{"formula": "cubic Co₂MnSi(110)/cubic LaMg(110), fit 2", "xc": "ML-r2SCAN+rVV10", "shortest interatomic distance across the interface [angstrom]": 2.6}